# Neural-network predictions for materials that may not exist

AgH11C5N9O (space group P-1)
functional: ML-r2SCAN+rVV10
m_h*: 7.5 m_e